Machine-learning estimates, not calculations

When P on the F sublattice adjacent to an empty Ca lattice site in fluorite CaF2 is calculated with surrogate HSE06 (remark: shallow levels aren't counted), the energy of the -1/-2 transition above the valence band top is 5.21 eV.
We ran estimated HSE06 on a complex of Ge on the C sublattice and Pt substituting for Si at nearest-neighbour separation in 4H-SiC (space group P63mc) (remark: shallow levels aren't counted) and found that its transition level for 0/-1 relative to the VBM is 1.58 eV.
When the +3 state of vacancy-assisted F on Te sites (with V_Te) in CdTe (zinc-blende) is calculated with ML-predicted HSE06, the long-range migration barrier is 1.15 eV.
We ran estimated HSE06 on the Mo_Ga-O_i complex in β-Ga2O3 and found that its binding energy (positive if they attract) (between neutral defects) is 1.49 eV.
When B on Ge's site next to interstitial Ni in zinc-blende SiGe (space group F-43m) (an ordered alloy) is calculated with ML-HSE06 (remark: shallow levels aren't counted), the transition level above valence band (0/-1) is 0.41 eV.
When Li on the B sublattice and Ti at a site normally held by B side by side in h-BN is calculated with ML-HSE06, the energy released by the reaction Li_B(0) + Ti_B(+1) → Li_B–Ti_B(+1) is 1.65 eV.
When a nearest-neighbor pair of a Mn_i interstitial and a vacant W site in tungstenite (WS2) (space group P63/mmc) is calculated with ML-predicted HSE06, the complex binding energy for total charge -2 is 3.18 eV.
When the O_Si-V_Si pair in NiSi2 (space group Fm-3m) (fluorite-type) is calculated with ML-r2SCAN, the migration barrier is 1.62 eV.
We ran surrogate HSE06 on As on O's site next to a vacancy of N in sinoite (Si2N2O) and found that its binding energy (positive if they attract) (As_O(+1) + v_N(+1) → As_O–v_N(+2)) is 0.84 eV.
We ran ML-predicted HSE06 on a complex of an Ag_Hf substitution and a Sn atom occupying a Hf site in HfO2 (space group Pca21) (remark: shallow levels aren't counted) and found that its -3/-5 transition level relative to the CBM (downward) is 1.05 eV.
When an extra Li atom between lattice sites as a nearest neighbour of O substituting for Si in alpha-quartz SiO2 (space group P3221) is calculated with ML-HSE06 (remark: shallow levels aren't counted), the transition level below conduction band (+2/+1) is 7.05 eV.
When vacancy-mediated Ge diffusion in BeO (space group P63mc) (wurtzite, on Be's site, paired with a vacancy of Be, charge -2) is calculated with surrogate r2SCAN, the migration barrier is 2.23 eV.
When the first-neighbour pair formed by a vacancy left by a missing O atom and the Al interstitial in α-Al2O3 is calculated with ML-predicted HSE06, the binding energy when E_F lies at mid-gap is 1.95 eV.
We ran surrogate HSE06 on substitutional Si on the Al sublattice beside a Re atom occupying a La site in rhombohedral LaAlO3 (remark: shallow levels aren't counted) and found that its thermodynamic charge transition level (0/-1) from the valence band is 4.91 eV.
When the 1NN complex of Ga at a site normally held by Hf with B occupying one Hf site in hafnon, HfSiO4 is calculated with surrogate HSE06, the binding energy (positive if they attract) (Fermi level at the valence band's top) is 0.62 eV.
When Ga occupying one P site and one Ga atom in place of a host P atom on neighbouring sites in zinc-blende InP is calculated with surrogate HSE06 (remark: shallow levels aren't counted), the E(+2/0) − E_VBM is 0.62 eV.